Machine-learning estimates, not calculations

Formula, Symmetry, System, Method, Result
4H-silicon carbide, P6₃mc, tellurium incorporated on the carbon sublattice complexed with bismuth incorporated on the carbon sublattice, surrogate DFT-HSE06, "binding energy Eb (Bi_C• + Te_C•• ⇌ (Bi_C-Te_C)•••, > 0 is attractive) -0.82 eV"
diamond cubic silicon, -, silicon self-interstitial complexed with a substitutional palladium atom, ML-DFT-HSE06, "binding energy Eb (neutral defects, > 0 is attractive) 2.47 eV"
wurtzite gallium nitride, -, scandium incorporated on the gallium sublattice complexed with copper incorporated on the gallium sublattice, surrogate DFT-HSE06, "binding energy Eb (Cu_Ga′′ + Sc_Ga× ⇌ (Cu_Ga-Sc_Ga)′′, > 0 is attractive) 0.08 eV"